Values estimated by a neural network for known or invented materials (not calculations).

The (010) surface of Sr2GeO4 (Pbca) (from the bulk band edges) was studied in ML-hybrid DFT (HSE06), where its IP equals 5.29 eV.
The (11-2) surface of Mg15Al2Si5 (Pm) was studied in ML-DFT (r2SCAN), where its surface formation energy equals 0.76 J/m2.
Within an ML model of a dielectric-dependent hybrid + SOC, the LaLuO$_{3}$–KNbO$_{3}$ heterointerface, strained to PbSnO$_{3}$ (001) (remark: this method failed a lab check) is found to have a conduction band step from LaLuO$_{3}$ to KNbO$_{3}$ of -3.95 eV.
PdVF$_{6}$ (P$\bar{1}$) was studied in ML-r2SCAN+U (remark: without LO-TO splitting), where its highest phonon wavenumber at q = 0 (without LO–TO splitting) equals 607 cm-1.
Within ML-DFT (r2SCAN), the (101) surface of BaScLiTe3 (Pnma) is found to have a surface formation energy of 0.43 J/m2.
The (112) face of Zn$_{2}$Au$_{2}$O$_{3}$ (I4$_{1}$/amd) was studied in ML-DFT (r2SCAN), where its surface formation energy equals 0.79 J/m2.
KCuTeS (R3c) was studied in ML-DFT (r2SCAN), where its r2SCAN-calculated ε$_{inf}$ equals 7.59.
Within ML-r2SCAN+rVV10, RbY7Te20 (Cmcm) is found to have a B$_{0}$ of 38.2 GPa.
Within ML-r2SCAN with HSE06's shift, amorphous Au79Zn21 oxide (remark: a learned potential made the glass; this method failed a lab check) is found to have an estimated Tauc band gap of 2.99 eV.
the B$_{2}$S$_{2}$O$_{9}$ bilayer was studied in ML-r2SCAN+rVV10 (remark: this method failed a lab check), where its separation energy per unit area equals 0.239 J/m2.
Within an ML model of the study of a defect (r2SCAN, against HSE06's band edges, with one trapped carrier's self-interaction removed), a vacancy on the potassium sublattice in K$_{3}$Tl$_{3}$PtO$_{8}$ (R$\bar{3}$m) (remark: further charges may be stable) is found to have an E$_{f}$(defect) at E$_{F}$ = (E$_{V}$ + E$_{C}$)/2 for the most favorable chemical potentials of 0.99 eV.
Within ML-r2SCAN+rVV10, the interface between W (110) and Mo-terminated MoC (0001) (remark: this method failed a lab check) is found to have an interface separation energy of 5.83 J/m2.